glassy Y0.51Nb0.32Zr0.17O1.905 by ML-r²SCAN with HSE06's shift (remark: a learned potential made the glass; this method failed a lab check) → estimated Tauc bandgap Eg 4.5 eV
glassy Ga46Ge16S38 by ML-r²SCAN with HSE06's shift (remark: a learned potential made the glass; this method failed a lab check) → estimated Tauc bandgap Eg 1.1 eV
glassy K0.62Pb0.38O0.69 by ML-r²SCAN with HSE06's shift (remark: a learned potential made the glass; this method failed a lab check) → estimated Tauc bandgap Eg 2.6 eV
glassy Si0.67Mg0.17Al0.1B0.06O1.75 by ML-r²SCAN with HSE06's shift (remark: a learned potential made the glass; this method failed a lab check) → estimated Tauc bandgap Eg 6.7 eV